Estimates for ideal, clean interfaces

| compound | functional | remark | work of separation [J/m²] |
|---|---|---|---|
| Pnma PdSi(101) on I4/mmm Mn2Au(110) | ML-r2SCAN+rVV10 | - | 2.5 |
| tungsten(111) (Im3̄m)/TiTc(110) (Pm3̄m) | ML-r2SCAN+rVV10 | - | 4.9 |
| Cmcm ScGe(111) on P63/mmc Mg(0001) | ML-r2SCAN+rVV10 | - | 1.4 |
| tantalum dioxide (101) (P4₂/mnm)/ScAlN₂(100) (Pmc2₁) [wurtzite (11-20)] | ML-r2SCAN+rVV10 | this method failed a lab check: work of separation | 2.8 |